Values estimated by a neural network (not calculations)

When the (310) surface of Sc3LuPu2Br6 (space group Cmcm) is calculated with ML-DFT (r2SCAN), the work function is 3.23 eV. We ran ML-DFT (r2SCAN) on YAgO2 (space group R-3m) and found that its mean lattice thermal conductivity with one isotope of each element at 300 K by the Boltzmann equation in r2SCAN is 15.2 W/(m K). When LaEuGaAsPt4 (space group R3m, #160) is calculated with ML-DFT (r2SCAN), the formation energy is -1.06 eV/atom. When Sr6Ca3Ge3N2 (space group I4mm) is calculated with ML-DFT (r2SCAN), the plasma frequency is 0.79 eV. We ran ML-DFT (r2SCAN) on the SrV3O8(11-2) surface (space group C2/m, #12) and found that its ionization potential is 6.19 eV. When ML HfSe2/Tl(10-10) is calculated with ML-r2SCAN+rVV10, the unrelaxed work of separation is 0.48 J/m². We ran ML-r2SCAN+rVV10 on a neutral Al monovacancy in ordered In0.75Al0.25P (space group P-43m, #215) (aluminum chemical potential at its upper limit) and found that its formation energy is 5.44 eV. When RhInSb2 (space group Immm, #71) is calculated with ML-r2SCAN+rVV10, the bulk modulus is 91 GPa.